Machine-learning estimates, not calculations

hexagonal V<sub>2</sub>AlC(0001) deposited on hexagonal ZnO(11-20) was studied in ML-estimated r²SCAN+rVV10 (remark: this method failed a lab check: work of separation), where its ideal work of separation equals 3.98 J/m2.

Within ML-estimated r²SCAN+rVV10, hexagonal Ti(0001) deposited on hexagonal Be(0001) is found to have an ideal work of separation of 4.09 J/m2.

cubic Mo(110) deposited on rhombohedral Zr<sub>3</sub>O(0001) was studied in ML-estimated r²SCAN+rVV10, where its ideal work of separation equals 4.64 J/m2.

Within ML-estimated r²SCAN+rVV10, hexagonal NbB<sub>2</sub>(10-11) deposited on hexagonal AgCoO<sub>2</sub>(10-10) (remark: this method failed a lab check: work of separation) is found to have an ideal work of separation of 1.43 J/m2.

Within ML-estimated r²SCAN+rVV10, TaN(10-10) (P-62m) deposited on orthorhombic Gd<sub>3</sub>GaO<sub>6</sub>(110) (remark: this method failed a lab check: work of separation) is found to have an ideal work of separation of 2.52 J/m2.

hexagonal NbSe<sub>2</sub>(0001) deposited on hexagonal NaO(0001) was studied in ML-estimated r²SCAN+rVV10 (remark: this method failed a lab check: work of separation), where its ideal work of separation equals 0.65 J/m2.

orthorhombic Ag<sub>2</sub>SiO<sub>3</sub>(011) deposited on tetragonal Cu<sub>2</sub>CdSiTe<sub>4</sub>(110) was studied in ML-estimated r²SCAN+rVV10, where its ideal work of separation equals 1.23 J/m2.

SiO<sub>2</sub>(110) (I-42d) deposited on triclinic Ca<sub>2</sub>V<sub>2</sub>O<sub>7</sub>(101) was studied in ML-estimated r²SCAN+rVV10, where its ideal work of separation equals 1.65 J/m2.

hexagonal YGa<sub>2</sub>(0001) deposited on orthorhombic MoGe<sub>2</sub>(100) was studied in ML-estimated r²SCAN+rVV10, where its ideal work of separation equals 3.2 J/m2.

Within ML-estimated r²SCAN+rVV10, I-4 Zr3Te(100) on I4/mcm W2B(001) is found to have an ideal work of separation of 3.83 J/m2.

Within ML-estimated r²SCAN+rVV10, orthorhombic CrB<sub>4</sub>(001) deposited on rhombohedral HgIn(01-12) is found to have an ideal work of separation of 1.83 J/m2.

Within ML-estimated r²SCAN+rVV10, cubic MgPd(111) deposited on cubic TmTl(111) is found to have an ideal work of separation of 2.6 J/m2.